Estimates from a network trained on simulations (not calculations):

With ML-r2SCAN+rVV10, we obtain for Fm-3m Ni(111) on F-43m CdS(110) (remark: this method failed a lab check) a work of separation of 1.64 J/m².